Calculated results with some random noise added

According to approximate HSE06, a complex of the Si-on-Al substitution and the Mg-on-Al substitution at nearest-neighbour separation in wurtzite AlN has a transition level above valence band (+1/0) of 0.83 eV.

At the approximate HSE06 level, a hydrogen interstitial in diamond (C) shows a ε(+1/0) referenced to the valence band edge of 1.62 eV.

According to approximate HSE06, a single N atom replacing O and interstitial Cu side by side in alpha-Al2O3 (remark: the host may rearrange around N_O–Cu_i(-2)) has a ε(0/-2) above the valence band maximum of 7.85 eV.

According to approximate HSE06, a vacancy of Ge next to a vacancy of O in hexagonal GeO2 (remark: the host may rearrange around v_Ge–v_O(0); v_Ge–v_O(0) may not be converged; v_Ge–v_O can rearrange into a lower defect) has a (+1/0) level measured from the valence band maximum of 2.29 eV.

At the approximate HSE06 level, Be on Si's site next to F on C's site in 4H-SiC shows a transition level for +1/-1 relative to the VBM of 2.28 eV.

At the approximate HSE06 level, the O monovacancy adjacent to one Sr atom in place of a host Hf atom in monoclinic HfO2 shows a 0/-1 charge-state transition energy above the VBM of 4.51 eV.

At the approximate HSE06 level, Fe on Ga's site next to Ge on Ga's site in wurtzite GaN shows a transition level for +1/0 relative to the VBM of 2.02 eV.

At the approximate HSE06 level, one Si atom in an interstitial position paired with Sn occupying one Si site at nearest-neighbour distance in Si-I shows a ε(+2/0) above the valence band maximum of 1.37 eV.